crystal & symmetry & system & method & remark & E$_{vac}$ − E$_{VBM}$ [eV] \\
\hline
La$_2$NdCuAl$_2$O$_9$ (0 1 0) surface & No. 13 & - & ML-DFT (r2SCAN) & 4f levels left out & 6.13 \\
Bi4SrO8 & P-1 & (10-1) surface & ML-DFT (r2SCAN) & - & 4.46 \\
CsBiTe$_2$ (10$\bar{1}$3) surface & No. 194 & - & ML-r2SCAN+rVV10 & - & 4.28 \\
Ba$_{24}$Sr$_{11}$CrO$_{36}$ (1 0 0) surface & No. 6 & - & ML-DFT (r2SCAN) & - & 1.83 \\
BiCrO3 & R3m & (11-20) surface & ML-r2SCAN+U+rVV10 & - & 5.28 \\
MgSnO$_2$ (0 1 0) surface & No. 29 & - & ML-DFT (r2SCAN) & - & 5.45 \\
Ni$_3$(AsO$_4$)$_2$ (0 1 0) surface & No. 14 & - & ML-r2SCAN+rVV10 & - & 7.00 \\
GeS (0 0 1) surface & No. 6 & - & ML-r2SCAN+rVV10 & - & 5.00 \\
Ca$_2$Mg(BO$_3$)$_2$ (0001) surface & No. 166 & - & ML-DFT (r2SCAN) & - & 4.68 \\
KTP-type RbSc(AsO$_4$)F (0 1 0) surface & - & - & ML-DFT (r2SCAN) & - & 6.02 \\
LaMoO5 & P21/c & (010) surface & ML-DFT (r2SCAN) & - & 7.19 \\
Sr$_3$Ta$_4$O$_{12}$F$_2$ (10$\bar{1}$7) surface & No. 166 & - & ML-DFT (r2SCAN) & - & 6.19 \\
RbCs$_3$La$_2$O$_5$ (1 3 0) surface & No. 63 & - & ML-DFT (r2SCAN) & - & 2.42 \\
Zn$_2$Bi$_2$Te$_5$ (0001) surface & No. 164 & - & ML-DFT (r2SCAN) & - & 5.32 \\
Br2(OH2)Ba3 & Pmmn & (001) surface & ML-DFT (r2SCAN) & - & 5.22 \\
BeMoO4 & P3121 & (10-12) surface & ML-DFT (r2SCAN) & - & 8.21 \\
CaBi$_2$ZrO$_6$ (0001) surface & No. 146 & - & ML-DFT (r2SCAN) & - & 4.54 \\
CdLuGaO$_4$ (0 1 0) surface & No. 62 & - & ML-DFT (r2SCAN) & - & 5.83 \\
K$_2$Zn$_3$O$_4$ (1 1 2) surface & No. 15 & - & ML-DFT (r2SCAN) & - & 3.89 \\
La2Ti2O7 & C2/m & (101) surface & ML-r2SCAN+U+rVV10 & - & 6.28 \\
BaGaAlO$_4$ (0 1 1) surface & No. 74 & - & ML-DFT (r2SCAN) & - & 4.22 \\
Ag$_2$Zr(SbO$_4$)$_2$ (0001) surface & No. 147 & - & ML-r2SCAN+rVV10 & - & 6.47 \\
Sr$_3$P$_2$O$_8$ (10$\bar{1}$1) surface & No. 166 & - & ML-r2SCAN+rVV10 & - & 4.75 \\
SrWMoO$_7$ (2 2 $\bar{1}$) surface & No. 14 & - & ML-DFT (r2SCAN) & - & 7.87 \\
Ga$_2$SiSe (1 1 0) surface & No. 122 & - & ML-DFT (r2SCAN) & - & 5.22 \\
Sr$_3$Te$_2$S (1 1 $\bar{1}$) surface & No. 9 & - & ML-r2SCAN+rVV10 & - & 4.70 \\
Rb2Zn(PO4)(OH) & P21/c & (100) surface & ML-DFT (r2SCAN) & - & 5.11 \\
Na$_3$TaF$_8$ (1 0 0) surface & No. 15 & - & ML-DFT (r2SCAN) & - & 7.90 \\
ordered InAs$_{0.6}$P$_{0.4}$ (1 1 0) surface & No. 36 & - & ML-DFT (r2SCAN) & - & 5.25 \\
SrMg$_2$N$_2$ (01$\bar{1}$1) surface & No. 164 & - & ML-DFT (r2SCAN) & - & 2.94 \\
CsKGa$_2$Te$_3$ (1 3 1) surface & No. 10 & - & ML-r2SCAN+rVV10 & - & 4.18 \\
HgCd$_2$Te$_3$ (1 1 $\bar{1}$) surface & No. 9 & - & ML-DFT (r2SCAN) & - & 5.44 \\